Machine-learning estimates, not calculations

| crystal | space group | system | functional | result |
|---|---|---|---|---|
| hafnon (HfSiO4) | - | Ge_Si-H_i complex | ML-predicted HSE06 | binding energy (positive if they attract) (Ge_Si(0) + H_i(+1) → Ge_Si–H_i(+1)) 0.18 eV |
| zinc-blende GaSb | - | 1NN complex of As occupying one Ga site with a single Sb vacancy | ML-HSE06 | pair binding energy for a Fermi level at mid-gap 1.21 eV |
| β-Ga2O3 | - | nearest-neighbor pair of a Cl atom at an interstitial site and substitutional Ti on the Ga sublattice | surrogate HSE06 | stabilization energy of the pair in Ti_Ga(+1) + Cl_i(0) → Ti_Ga–Cl_i(+1) 0.26 eV |
| diamond-cubic Ge | Fd-3m | first-neighbour pair formed by Be occupying one Ge site and O substituting for Ge | ML-HSE06 | binding energy in the neutral charge state 2.17 eV |
| Hf0.5Zr0.5O2 in hafnia's polar orthorhombic form, with Hf and Zr in alternate (001) planes | - | nearest-neighbour pair of one O atom in place of a host Zr atom and a single K atom replacing Zr | ML-estimated HSE06 | binding energy (positive if they attract) (Fermi level at the host's own trapped hole's level) 0.48 eV |
| wurtzite ZnO | P63mc | substitutional Nb on the Zn sublattice paired with a Sr_Zn substitution | ML-predicted HSE06 | binding energy for E_F pinned at the valence band's top 0.11 eV |
| zinc-blende GaAs | - | O_As-Re_Ga pair | surrogate HSE06 | binding energy for all-neutral constituents 0.83 eV |
| α-quartz SiO2 | P3221 | Mg_Si-Na_i pair | ML-predicted HSE06 | charge-neutral pair binding energy 6.93 eV |
| alpha-SnO | - | K on Sn's site next to interstitial Cl | ML-estimated HSE06 | equilibrium binding energy at mid-gap 0.66 eV |
| zinc-blende ZnS | F-43m | Mn interstitial immediately neighbouring substitutional Na on the Zn site | ML-estimated HSE06 | binding energy (positive if they attract) (Fermi level at mid-gap) 0.75 eV |
| zinc-blende BAs | - | Cd on the B sublattice and Ga occupying one B site side by side | estimated HSE06 | binding energy (positive if they attract) (Cd_B(-1) + Ga_B(0) → Cd_B–Ga_B(-1)) -0.16 eV |
| rhombohedral LaAlO3 | - | Ca on La's site next to interstitial Cl | ML-predicted HSE06 | E_B (neutral) 2.5 eV |
| beta-Si3N4 | P63/m | Al_Si-Be_Si complex | ML-HSE06 | stabilization energy of the pair in Al_Si(-1) + Be_Si(-1) → Al_Si–Be_Si(-2) -0.28 eV |
| monoclinic HfO2 | - | interstitial Cu next to interstitial Cu | ML-HSE06 | Fermi-level-dependent binding energy at the host's own trapped hole's level -1.6 eV |
| α-Al2O3 | R-3c | nearest-neighbor pair of a lithium atom at an interstitial site and iron on the aluminum site | ML-estimated HSE06 | binding energy (positive if they attract) (Fe_Al(+2) + Li_i(+1) → Fe_Al–Li_i(+3)) -0.79 eV |
| C | Fd-3m | first-neighbour pair formed by an interstitial Na atom and Mg at a site normally held by C | ML-HSE06 | binding energy (positive if they attract) (Mg_C(-1) + Na_i(+1) → Mg_C–Na_i(0)) 2.76 eV |
| wurtzite AlN | P63mc | extra Li atom between lattice sites in the first coordination shell of a single Si atom replacing Al | ML-HSE06 | neutral binding energy 1.58 eV |
| 4H-SiC | - | Sc-on-Si substitution adjacent to Te substituting for Si | surrogate HSE06 | binding energy associated with Sc_Si(-1) + Te_Si(0) → Sc_Si–Te_Si(-1) 0.21 eV |
| bixbyite In2O3 | Ia-3 | selenium replacing an oxygen atom next to a Si_In substitution | ML-estimated HSE06 | complex binding energy for total charge +5 0.36 eV |
| zircon, ZrSiO4 | - | In on the Si site paired with Mg in place of one Si atom | surrogate HSE06 | equilibrium binding energy at the valence band's top 0.38 eV |
| ZB InP | - | extra Li atom between lattice sites with the Hf-on-In substitution as its nearest neighbour | ML-HSE06 | binding energy (positive if they attract) (Hf_In(+1) + Li_i(+1) → Hf_In–Li_i(+2)) -0.35 eV |
| bulk hexagonal BN | - | nearest-neighbor pair of F at a N site and a C_N substitution | ML-estimated HSE06 | binding energy (positive if they attract) (C_N(-1) + F_N(+1) → C_N–F_N(0)) 1.82 eV |
| wurtzite GaN | - | Na interstitial beside Zn substituting for Ga | ML-HSE06 | binding energy with pair and constituents neutral 3.57 eV |
| zinc-blende AlAs | - | vacancy on the As site beside Sn at an Al site | ML-estimated HSE06 | pair binding energy for a Fermi level at the conduction band's bottom 1.68 eV |
| antiferrodistortive SrTiO3 | - | C on Sr's site next to interstitial H | ML-HSE06 | charge-conserving binding energy for C_Sr(0) + H_i(+1) → C_Sr–H_i(+1) 1.15 eV |
| bixbyite Sc2O3 | - | N-on-O substitution immediately neighbouring substitutional La on the Sc site | ML-estimated HSE06 | Fermi-level-dependent binding energy at the conduction band's bottom 0.01 eV |
| rock-salt MgO | - | first-neighbour pair formed by As occupying one O site and substitutional Zn on the Mg site | ML-HSE06 | complex binding energy with E_F at mid-gap 0.82 eV |
| anatase (TiO2) | - | interstitial Na beside the O vacancy | ML-estimated HSE06 | pair binding energy for a Fermi level at the conduction band's bottom -0.14 eV |
| silicon | - | Pd_Si-N_i pair | estimated HSE06 | binding energy (positive if they attract) (Fermi level at the valence band's top) 0.87 eV |
| baddeleyite (ZrO2) | - | complex of substitutional Si on the O site and a single Al atom replacing Zr at nearest-neighbour separation | surrogate HSE06 | binding energy evaluated at mid-gap 3.25 eV |
| cubic CdTe | - | Mn_i-Na_i pair | ML-predicted HSE06 | energy released by the reaction Mn_i(+1) + Na_i(+1) → Mn_i–Na_i(+2) -0.14 eV |
| rutile GeO2 | P42/mnm | Se_O-V_O complex | ML-HSE06 | binding energy of the 0 complex 0.73 eV |